Surrogate-model predictions

ML-predicted r²SCAN+rVV10 predicts that a LiZn(100) [Fd3̄m]/W₅Si₃(100) [I4/mcm] junction has a work of separation of 2.4 J/m².
ML-predicted r²SCAN+rVV10 gives a BeS(110) [F4̄3m]/LaYO₃(001) [Pnma] junction a work of separation of 1.69 J/m².
ML-predicted r²SCAN+rVV10 predicts that the V-terminated A15-structured V₃Si(001)/AgMg(110) interface (remark: this method has passed no lab check, and failed one on pairs that react) has a work of separation of 2.42 J/m².
ML-predicted r²SCAN+rVV10 predicts that a CoGa₃(100) [P4₂/mnm]/Co₂Al₉(001) [P2₁/c] junction has a work of separation of 3.17 J/m².